Properties predicted by machine learning for materials that may not exist (not calculations):

(B2O3)0.336(MgO)0.473(P2O5)0.191 glass; ML-r²SCAN+rVV10 (remark: a learned potential made the glass); density ρ: 2.4 g/cm3
CsNdBi2Te5 in Pnma; ML-r²SCAN+rVV10; G-modulus: 14 GPa
amorphous SiO2–HfO2 dielectric stack incorporating a layer of Cs–Th–O with cation fractions of 50% Cs and 50% Th; ML-r2SCAN (remark: a learned potential made the glass; this method failed a lab check; the HfO2 is largely crystalline); ΔVth: -1.16 V
CuPd(110) on Mo2N(101) (anti-anatase structure); ML-r²SCAN+rVV10 (remark: this method failed a lab check); interface separation energy: 3.2 J/m2